crystal	functional	remark	valence band offset of the film with respect to the substrate [eV]
tetragonal LaSF(001)/rhombohedral RbHoSe2(11-20) interface, lattice match 4	ML-r2SCAN+rVV10 with HSE06 band edges	4f levels left out	-1.24
P-3m1 Cs2PtC2(10-10) on F-43m AlP(110)	ML-r2SCAN+rVV10 with HSE06 band edges	-	2.19
Fd-3m Si(110) on Pna21 CdP2(100)	ML-r2SCAN+rVV10 with HSE06 band edges	-	0.59
tetragonal BiOI(001)/rhombohedral IrF3(0001) interface	ML-r2SCAN+rVV10 with HSE06 band edges	-	-1.27
orthorhombic Ta3N5(110)/tetragonal Sr3Ti2O7(001) interface	ML-r2SCAN+rVV10 with HSE06 band edges	-	1.81
cubic Cs2PbCl6(111)/hexagonal ZnS(0001)A [4H polytype] interface, lattice match 2	ML-r2SCAN+rVV10 with HSE06 band edges	-	-1.13
Fm-3m CaF2(111) on R-3c Al2O3(01-12)	ML-r2SCAN+rVV10 with HSE06 band edges	-	-2.52
R-3m Ba3Nb2O8(0001) on I4/mmm Ba2ZnN2(001), fit 2	ML-r2SCAN+rVV10 with HSE06 band edges	-	-4.04